| compound | symmetry | system | theory | remark | transition level below conduction band (+1/0) [eV] |
|---|---|---|---|---|---|
| trigonal Sr2Zn2O2SeS | P3m1 | Mn at the Sr position | ML-r2SCAN with HSE06 band edges | further charges may be stable | 2.66 |